Surrogate-model predictions

[estimated HSE06] 4H-SiC, Cu-Se pair (Cuᵢ–Se_Si) (remark: shallow levels aren't counted): transition level below conduction band (0/-1) = 0.29 eV
[estimated HSE06] o-HfO₂ (space group Pca2₁), Te-C pair (TeO–CO) (remark: shallow levels aren't counted): transition level above valence band (+6/+4) = 2.54 eV